compound & symmetry & theory & ω$_p$ [eV] \\
\hline
MnPt6Ga & P4/mmm & ML-DFT-r2SCAN & 5.08 \\
Ca2 F6 Li1 & Fd$\bar{3}$m, #227 & ML-r2SCAN+U & 0.85 \\
O1 Rh1 Zr3 & Cmcm, #63 & ML-r2SCAN+rVV10 & 3.32 \\
Au2 In1 La3 & P4/mmm, #123 & ML-DFT-r2SCAN & 3.98 \\